Machine-learning estimates, not calculations

{"formula": "silicon", "case": "vanadium interstitial migration, q = +1", "xc": "surrogate DFT-r2SCAN", "migration barrier [eV]": 1.26}
{"formula": "SiC", "case": "Zr substituting C and migrating via a C vacancy [+1], 4H", "xc": "ML-r2SCAN", "migration barrier [eV]": 5.75}
{"formula": "In2O3", "sg": "Ia-3", "case": "Ni migration by the interstitial mechanism, bixbyite, charge +1", "xc": "ML-predicted r2SCAN", "migration barrier [eV]": 0.66}
{"formula": "zinc-blende ZnTe", "case": "diffusing Mo interstitials, q = +2", "xc": "ML-estimated r2SCAN", "long-range migration barrier [eV]": 1.03}
{"formula": "GaSb", "sg": "F-43m", "case": "P_Ga-V_Ga pair carrying total charge 0, zinc-blende", "xc": "ML-estimated r2SCAN", "migration enthalpy [eV]": 1.84}
{"formula": "rutile TiO2", "case": "Si_int in charge state +2", "xc": "ML-predicted r2SCAN", "migration barrier [eV]": 1.03}
{"formula": "AlAs", "sg": "F-43m", "case": "interstitially diffusing Zn, q = +2, zinc-blende", "xc": "ML-predicted r2SCAN", "diffusion barrier [eV]": 0.53}
{"formula": "ZnO", "sg": "P63mc", "case": "interstitial chromium diffusion, wurtzite, charge 0", "xc": "ML-estimated HSE06", "rate-limiting migration barrier [eV]": 1.06}
{"formula": "GeO2", "sg": "P42/mnm", "case": "C migration by the interstitial mechanism, rutile, charge -2", "xc": "ML-r2SCAN", "migration barrier [eV]": 1.56}
{"formula": "Ge", "case": "Mg(Ge) diffusing via V(Ge) with charge -2, diamond-cubic", "xc": "surrogate r2SCAN", "migration energy [eV]": 1.17}
{"formula": "MgO", "sg": "Fm-3m", "case": "B(i) [+1], rock-salt", "xc": "ML-HSE06", "long-range migration barrier [eV]": 1.71}
{"formula": "bulk hexagonal BN", "case": "Cr(i) with charge 0", "xc": "ML-estimated HSE06", "activation energy for migration [eV]": 0.29}